Task: estimate the ML-r2SCAN+U result for triclinic Cu2Mn2CeO8 in P-1, #2 (at 300 kelvin).
Answer: percentage contribution of four-phonon processes to the scattering of heat-carrying phonons 5.1

Q: What does ML-r2SCAN give for orthorhombic ordered In<sub>0.25</sub>Ga<sub>0.75</sub>N in Pna2<sub>1</sub> (at 300 K)?
A: The percentage contribution of four-phonon processes to the scattering of heat-carrying phonons is 4.1.

Task: estimate the ML-r2SCAN+U result for orthorhombic Ca<sub>2</sub>FeO<sub>4</sub> in Cmmm (at 300 K).
Answer: percentage contribution of four-phonon processes to the scattering of heat-carrying phonons 4.8

Task: estimate the ML-r2SCAN result for cubic K<sub>2</sub>Li<sub>6</sub>In<sub>8</sub>Ga<sub>2</sub>O<sub>19</sub> in F-43m (at 300 K).
Answer: percentage contribution of four-phonon processes to the scattering of heat-carrying phonons 6

Task: estimate the ML-r2SCAN+rVV10 result for hexagonal Sr<sub>3</sub>AsP<sub>2</sub> in P-62m (at 300 K).
Answer: percentage contribution of four-phonon processes to the scattering of heat-carrying phonons 4.6

Q: What does ML-r2SCAN give for K2Ni3S4 in Fmmm (at 300 K)?
A: The percentage contribution of four-phonon processes to the scattering of heat-carrying phonons is 17.

Task: estimate the ML-r2SCAN result for triclinic Ra<sub>2</sub>V<sub>2</sub>O<sub>7</sub> in P-1 (at 300 K).
Answer: percentage contribution of four-phonon processes to the scattering of heat-carrying phonons 18

Q: What does ML-r2SCAN+rVV10 give for tetragonal K<sub>2</sub>PtI<sub>6</sub> in P4/mnc (at 300 K)?
A: The percentage contribution of four-phonon processes to the scattering of heat-carrying phonons is 17.

Task: estimate the ML-r2SCAN+rVV10 result for trigonal CaHCl in P3m1 (at 300 K).
Answer: percentage contribution of four-phonon processes to the scattering of heat-carrying phonons 15

Task: estimate the ML-r2SCAN result for orthorhombic SrYNaSe<sub>2</sub>S in Cmcm (at 300 K).
Answer: percentage contribution of four-phonon processes to the scattering of heat-carrying phonons 13

Q: What does ML-r2SCAN give for tetragonal LiAlGeO<sub>4</sub> in I-4 (at 300 K)?
A: The percentage contribution of four-phonon processes to the scattering of heat-carrying phonons is 6.

Task: estimate the ML-r2SCAN+U result for triclinic Sr<sub>6</sub>Li<sub>2</sub>TiNb<sub>6</sub>PtO<sub>26</sub> in P-1 (at 300 K).
Answer: percentage contribution of four-phonon processes to the scattering of heat-carrying phonons 12

Task: estimate the ML-r2SCAN result for ScTaS4 in I41md (at 300 K).
Answer: percentage contribution of four-phonon processes to the scattering of heat-carrying phonons 12

Task: estimate the ML-r2SCAN+rVV10 result for SiNI in R-3m (at 300 K).
Answer: percentage contribution of four-phonon processes to the scattering of heat-carrying phonons 7

Task: estimate the ML-r2SCAN+rVV10 result for K2AgP in Cmcm (at 300 K).
Answer: percentage contribution of four-phonon processes to the scattering of heat-carrying phonons 12

Task: estimate the ML-r2SCAN+U result for rhombohedral SrFe<sub>2</sub>SnO<sub>6</sub> in R3 (at 300 K).
Answer: percentage contribution of four-phonon processes to the scattering of heat-carrying phonons 4.4

Q: What does ML-r2SCAN give for triclinic K<sub>3</sub>LiMgP<sub>14</sub> in P1 (at 300 K)?
A: The percentage contribution of four-phonon processes to the scattering of heat-carrying phonons is 19.

Task: estimate the ML-r2SCAN result for rhombohedral BaHgS<sub>2</sub> in R-3 (at 300 K).
Answer: percentage contribution of four-phonon processes to the scattering of heat-carrying phonons 13

Task: estimate the ML-r2SCAN result for double perovskite Ca<sub>2</sub>MgWO<sub>6</sub> (at 300 K).
Answer: percentage contribution of four-phonon processes to the scattering of heat-carrying phonons 7

Q: What does ML-r2SCAN give for rhombohedral ZnAl<sub>4</sub>As<sub>4</sub>S in R3m (at 300 K)?
A: The percentage contribution of four-phonon processes to the scattering of heat-carrying phonons is 13.

Task: estimate the ML-r2SCAN result for tetragonal La<sub>4</sub>Zr<sub>3</sub>Np<sub>3</sub>N<sub>14</sub> in I4/m (at 300 K).
Answer: percentage contribution of four-phonon processes to the scattering of heat-carrying phonons 6

Q: What does ML-r2SCAN give for monoclinic Zn(IO<sub>3</sub>)<sub>2</sub> in P2<sub>1</sub> (at 300 K)?
A: The percentage contribution of four-phonon processes to the scattering of heat-carrying phonons is 11.

Q: What does ML-r2SCAN give for RbTb2CuS4 in Cmcm (at 300 K)?
A: The percentage contribution of four-phonon processes to the scattering of heat-carrying phonons is 11.

Q: What does ML-r2SCAN give for orthorhombic Rb<sub>2</sub>Mn<sub>4</sub>Ag<sub>2</sub>TeS<sub>7</sub> in C222 (at 300 K)?
A: The percentage contribution of four-phonon processes to the scattering of heat-carrying phonons is 20.